Estimates for ideal, clean interfaces

## ZrRh3(111)/WC(11-20) junction
ML-predicted r²SCAN+rVV10 results
work of separation: 5.47 J/m²

## IrO2(110)/CuInTe2(001) junction
ML-predicted r²SCAN+rVV10 results
remark: this method failed a lab check: work of separation
work of separation: 1.72 J/m²

## NbIr(110)/VB2(10-11) junction
ML-predicted r²SCAN+rVV10 results
work of separation: 4.61 J/m²

## R-3m MoB2(01-12) on Pnma TlAgTe(101)
ML-predicted r²SCAN+rVV10 results
remark: this method failed a lab check: work of separation
work of separation: 1.39 J/m²